Neural-network predictions

C10H8ClTa3O2 [P-1] by ML-r2SCAN+rVV10 => longitudinal speed of sound 2.82 km/s